ML-r²SCAN with HSE06 band edges gives Mg_Sc in ScN (F-43m, cubic) (in the growth that favours it most) (remark: further charges may be stable) a formation energy at the VBM for charge state 0 of 1.5 eV.
ML-r²SCAN with HSE06 band edges gives Si_Ga in ZnInGaSeS3 (P1, triclinic) (in the growth that favours it most) (remark: further charges may be stable) a formation energy at the VBM for charge state 0 of 1.4 eV.